Surrogate-model predictions

When a complex of the Se_O substitutional defect and Zn at a site normally held by Zr at nearest-neighbour separation in monoclinic ZrO2 is calculated with surrogate HSE06 (remark: shallow levels aren't counted), the +5/+4 charge-state transition energy above the VBM is 0.2 eV.